Machine-learning estimates, not calculations

wurtzite beryllium oxide (P6_3mc, #186), diffusion of interstitial Bi, q=+1 by surrogate DFT-HSE06 -> migration barrier 1.55 eV